Estimates, from a fitted model

For each compound: ML-estimated energy of formation [eV/atom]; ML-estimated melting point [kelvin]; ML-estimated volume per atom [Å³/atom]
Bi2FeLi3O6 = -1.70 1141 12.64
NbCl3 = -1.51 818 22.5
B6Cl4O2 = -1.02 548 18.17
InLi3Cl6 = -1.80 742 21.3
ZnNd2La2Sb2O12 = -2.92 1940 13.36
Li4SiS4 = -1.38 1204 18.07
Na3YRuO5 = -2.19 1469 12.44
SHg2 = -0.14 647 24.1
In11Ca (space group I4_1/amd) = -0.16 541 26.1
Ca3H7NO9 = -1.61 790 9.99
Dy4Sb3 (space group I-43d) = -1.16 2181 27.0
Fe6Sr4SO16 = -2.28 1569 13.35
SePt = -0.32 1503 20.7
Ba2PrTaO6 = -3.41 2586 15.84
YbNa6B3O9 = -2.59 1399 11.89
Cu9O4 = -0.57 1500 12.96
SeS3 = 0.00 391 25.5
MnCeO3 = -2.99 2020 12.09
BaLi2S3 = -1.59 1199 22.2
Al4SiO4 = -2.48 1738 13.71
K0.092Cu0.828Co2.07S4 = -0.52 1263 15.44
GaSi3 = 0.02 915 18.81
Mg2ZrSiGe = -0.54 1640 18.95
W5Lu2O13 = -2.55 2082 11.78
FeCsKGeCl7 = -1.59 665 28.2
Hg2Cd8Ti3O16 = -1.81 1396 12.92
HgRb2Br4 (space group I4/mmm) = -1.43 656 37.4
OsCs6S5 = -1.14 1037 37.1
ScNa3S3 (space group R3c) = -1.66 1269 21.7
Se5Au2 (space group C2/c) = 0.02 723 24.0
WTl2Cl6 = -1.13 747 26.3
CeTi2Au3 = -0.57 1585 19.46